Estimates, from a fitted model

Each compound, then its ML-estimated electrical resistivity [μΩ cm]
Cu0.95Co0.05MnP | 168
Cu4 Ga12 La1 | 27.4
TaC0.833Ge0.147 (Fm-3m) | 52
Fe2 Pd2 Y1 | 36.7
Ce1 N2 Rh2 | 117
YbRh2Mg | 14.4
Na1 Ni2 Se2 | 221
MgB7Ir3 | 96